These calculated values have been blurred a little, so none is exact.

For the Au_Si-Te_Si associate in silicon, the approximate HSE06 complex binding energy for neutral defects (positive = bound) is about 1.76 eV.
Checked the approximate HSE06 complex binding energy for neutral defects (positive = bound) for the S_O-Na_i associate in alpha-quartz silica (P3_221, no. 154) and got about 0.40 eV.
The complex binding energy for neutral defects (positive = bound) for the Sr_Hf-Zr_Hf associate in m-hafnium oxide (remark: the host may rearrange around Sr_Hf(0)), according to approximate HSE06, is -0.56 eV.
At the approximate HSE06 level, the complex binding energy for neutral defects (positive = bound) for the Si_Ga-H_i associate in gallium arsenide is 1.93 eV.
Entry for the S_N-Zr_Al associate in aluminum nitride: approximate HSE06 complex binding energy for neutral defects (positive = bound) = about 1.52 eV.
Using approximate HSE06, we find that the complex binding energy for neutral defects (positive = bound) for N on S's site next to Ti on Mo's site in 2H-MoS2 (P63/mmc) is about 0.21 eV.
With the approximate HSE06 functional, the complex binding energy for neutral defects (positive = bound) for the S_O-Si_Hf associate in monoclinic hafnium oxide (P2_1/c, no. 14) (remark: a level of S_O–Si_Hf may be missing) works out to about 2.2 eV.
For Se on As's site next to Zn on Ga's site in zinc-blende GaAs (F-43m), we find the approximate HSE06 complex binding energy for neutral defects (positive = bound) to be 2.14 eV.
Approximate HSE06 predicts the complex binding energy for neutral defects (positive = bound) for the B_Be-F_O associate in alpha-beryllium oxide (remark: B_Be–F_O can rearrange into a lower defect) to be 3.43 eV.
